These calculated values have been blurred a little, so none is exact

With approximate HSE06 hybrid DFT, we obtain for fluorine incorporated on the oxygen sublattice complexed with a nitrogen interstitial defect (F$_\text{O}$–N$_\text{i}$) in monoclinic HfO$_{2}$ (P2$_{1}$/c) (remark: F_O–N_i can rearrange into a lower defect) a (0/2+) CTL above the VBM of 1.72 eV.